Calculated results with some random noise added

compound & system & functional & remark & fixed-charge binding energy for Zn_Ga(0) + v_Ga(+1) → Zn_Ga–v_Ga(+1) [eV] \\
\hline
wurtzite GaN & substitutional Zn on the Ga site and an empty Ga lattice site side by side & approximate HSE06 & Zn_Ga–v_Ga(+1) can rearrange into a lower defect; the host may rearrange around Zn_Ga–v_Ga(+1); Zn_Ga–v_Ga can rearrange into a lower defect & 1.82 \\